Ir(001) on Si-ended La2SiO5(010) (X1 oxyorthosilicate structure)
functional: ML-r2SCAN+rVV10 with HSE06 band edges
electron Schottky barrier: 2.91 eV